Task: estimate the ML model of a learned potential result for glassy Si<sub>0.91</sub>Al<sub>0.08</sub>Mg<sub>0.01</sub>O<sub>1.95</sub>.
Answer: density 2.2 g/cm³

Task: estimate the ML-r2SCAN result for the (211) surface of Zr5Ir (P-42m).
Answer: surface energy 1.7 J/m2

Q: What does ML-r2SCAN+rVV10 with HSE06 band edges give for a SrCl<sub>2</sub>(110) [Fm-3m]/CdZnTe<sub>2</sub>(001) [P-4m2] [zincblende (100)] junction?
A: The valence offset (film less substrate) is -3.2 eV.

Task: estimate the ML-r2SCAN result for the V–W antisite pair in HfV<sub>2</sub>W<sub>9</sub> (P4/mmm, tetragonal) (charge: 0).
Answer: energy to exchange two nearby atoms -0.3 eV

Q: What does ML-r2SCAN give for W<sub>4</sub>Ru<sub>5</sub> (110) (I4/mmm, tetragonal)?
A: The work function is 4.6 eV.

Task: estimate the ML-r2SCAN+rVV10 result for Na<sub>2</sub>LiY<sub>3</sub>Te<sub>6</sub> (C2/m, monoclinic).
Answer: hole mass 0.6 m_e

Task: estimate the ML-r2SCAN+rVV10 result for the Au(111)/Mo-terminated A15-type Mo<sub>3</sub>Si(001) interface (remark: this method failed a lab check).
Answer: work of separation 3.0 J/m²

Q: What does ML-r2SCAN give for the Ge(110)–ScPd<sub>2</sub>Ga interface?
A: The interface energy is 0.5 J/m².